Machine-learning estimates, not calculations

Formula; Functional; W_sep [J m⁻²]
I4/mcm Ta2Si(112) on Pm-3m Ni3Si(111); estimated r²SCAN+rVV10; 4.57